Rough figures, taken from calculations and perturbed at random.

Question: For the gallium impurity occupying silicon site 3 in plane 2, surrounded by 4 Si, at an amorphous Ti0.50Si0.50 contact on silicon (sample 22), what is the segregation energy ΔE_seg vs. bulk in approximate HSE06 with spin–orbit coupling? Answer: about -0.7 eV.
The approximate HSE06 value of the 3D migration barrier for Ta_{i} migration in zinc-blende boron arsenide (q=+1) is about 3.30 eV.
The approximate r2SCAN prediction for the ΔE relative to the closest pair (lowest found, q = -3, d = 4.75 Å) of a fluorine–vacancy defect pair (F_{O}–v_{Zr}) in ordered Hf0.5Zr0.5O2 (Pc, No. 7, compositionally ordered alloy) (remark: F_O–v_Zr can rearrange into a lower defect) is about 1.1 eV.
According to approximate r2SCAN with HSE06 band edges, the Schottky barrier Φn for NiSi on InP(001) (remark: this method failed a lab check: a barrier's change between two contacts on one III–V crystal; this method failed a lab check: a barrier's change between two nitrides or other such compounds on Si or Ge) equals about 0.73 eV.
With approximate r2SCAN with HSE06 band edges, the Schottky barrier Φp for the C49-TiSi2–silicon (110) interface (remark: this method failed its lab check) is about 0.7 eV.
Going by approximate r2SCAN+rVV10 with HSE06 band edges, the valence-band edge of GeTe above that of MgF2 for magnesium fluoride (100) covered by cubic germanium telluride (100) should be about 6.94 eV.
If approximate HSE06 is used for substitutional P on Ge or Si sites at the Ge/Si0.25Ge0.75(001) interface (impurity sheet density 1.59×10¹⁴ cm⁻²) (remark: the alloy is an ordered stand-in), the resulting energy for Ge-site substitution in the second Si0.25Ge0.75 atomic layer with respect to the main interfacial site is about 0.01 eV.
